{"formula": "LaTa2Cd2AgN6", "sg": "#14", "xc": "ML-HSE06", "electronic dielectric constant": 7.49}
{"formula": "amorphous Si26.5Sc11.9O43.1N18.5", "xc": "ML-r2SCAN", "remark": "a learned potential made the glass", "static dielectric constant": 9.3}